Machine-learning estimates, not calculations

compound	functional	work of separation [J/m²]
YNiSb (110) (F-43m)/BiAlO3 (11-20) (R3c) interface	surrogate r2SCAN+rVV10	2.05